# ML estimates

hexagonal perovskite Ba$_{5}$Nb$_{4}$O$_{15}$ (0001) on top of hexagonal WB$_{2}$ (10$\bar{1}$2)
functional: ML-r2SCAN+rVV10
remark: this method failed a lab check
work of separation: 1.1 J m-2

trigonal BaMg$_{2}$P$_{2}$ (10$\bar{1}$1) on top of rhombohedral Sb (0001)
functional: ML-r2SCAN+rVV10
remark: this method failed a lab check
work of separation: 0.4 J m-2

P63/mmc RhTe(10-11) on P63cm GdInO3(10-10)
functional: ML-r2SCAN+rVV10
remark: this method failed a lab check
work of separation: 1.0 J m-2

β-Mo$_{2}$N (101) on top of cubic C (111), lattice match 2
functional: ML-r2SCAN+rVV10
remark: this method failed a lab check
work of separation: 6.0 J m-2

hexagonal GaN (11$\bar{2}$0) on top of tetragonal LaCuOS (001)
functional: ML-r2SCAN+rVV10
remark: this method failed a lab check
work of separation: 1.6 J m-2

orthorhombic LaFeO$_{3}$ (100) on top of tetragonal BaTiO$_{3}$ (110)
functional: ML-r2SCAN+rVV10
remark: this method failed a lab check
work of separation: 2.9 J m-2

cubic Ca (111) on top of orthorhombic antiperovskite Ba$_{3}$GeO (010)
functional: ML-r2SCAN+rVV10
remark: this method failed a lab check
work of separation: 0.8 J m-2

rhombohedral MgTiO$_{3}$ (01$\bar{1}$2) on top of monoclinic La$_{2}$Si$_{2}$O$_{7}$ (100)
functional: ML-r2SCAN+rVV10
remark: this method failed a lab check
work of separation: 1.3 J m-2

hexagonal Sr (0001) on top of bcc Cr (111)
functional: ML-r2SCAN+rVV10
remark: this method failed a lab check
work of separation: 2.0 J m-2

hexagonal WS$_{2}$ (0001) on top of cubic In$_{2}$O$_{3}$ (110)
functional: ML-r2SCAN+rVV10
remark: this method failed a lab check
work of separation: 0.5 J m-2

β-Lu$_{2}$Si$_{2}$O$_{7}$ (110) on top of cubic AlP (111)A, lattice match 2
functional: ML-r2SCAN+rVV10
remark: this method failed a lab check
work of separation: 1.4 J m-2

Fd-3m MgIn2S4(100) on P63/mmc MoSe2(0001)
functional: ML-r2SCAN+rVV10
remark: this method failed a lab check
work of separation: 0.2 J m-2

R-3m Sr2NBr(10-14) on Pnma CuSbS2(001)
functional: ML-r2SCAN+rVV10
remark: this method failed a lab check
work of separation: 0.9 J m-2

tetragonal Ba$_{2}$PbO$_{4}$ (001) on top of tetragonal MgH$_{2}$ (100)
functional: ML-r2SCAN+rVV10
remark: this method failed a lab check
work of separation: 0.7 J m-2

tetragonal NbPd$_{3}$ (001) on top of orthorhombic CaMnO$_{3}$ (001)
functional: ML-r2SCAN+rVV10
remark: this method failed a lab check
work of separation: 4.2 J m-2

rock-salt NaI (100) on top of TiO$_{2}$ (112) (I4$_{1}$/amd)
functional: ML-r2SCAN+rVV10
remark: this method failed a lab check
work of separation: 0.3 J m-2